Estimates for ideal, clean interfaces

Task: estimate the estimated r2SCAN+rVV10 result for Pm-3m TmMg(110) on I41md NbAs(103).
Answer: work of separation 2.67 J/m²

Task: estimate the estimated r2SCAN+rVV10 result for zircon-type TbPO₄(100) grown on orthorhombic Ca₃GeO(121).
Answer: work of separation 1.17 J/m²

Task: estimate the estimated r2SCAN+rVV10 result for cubic MgPd(111) grown on fcc Cu(100).
Answer: work of separation 2.84 J/m²

Task: estimate the estimated r2SCAN+rVV10 result for rhombohedral Ti₈C₅(0001) grown on rhombohedral MgPSe₃(0001) (remark: this method failed a lab check: work of separation).
Answer: work of separation 3.64 J/m²

Q: What does estimated r2SCAN+rVV10 give for cubic YB₆(110) grown on monoclinic TaAs₂(20-1)?
A: The work of separation is 1.89 J/m².

Q: What does estimated r2SCAN+rVV10 give for β-Mn-type Mo₃Al₂C(100) grown on tetragonal Sr₄As₂O(001) (remark: this method failed a lab check: work of separation)?
A: The work of separation is 1.85 J/m².

Q: What does estimated r2SCAN+rVV10 give for Pm-3m CsHgF3(100) on F-43m GaN(111)A?
A: The work of separation is 2.35 J/m².

Q: What does estimated r2SCAN+rVV10 give for tetragonal NbAs(001) grown on orthorhombic Zr₃AlN(021)?
A: The work of separation is 4.18 J/m².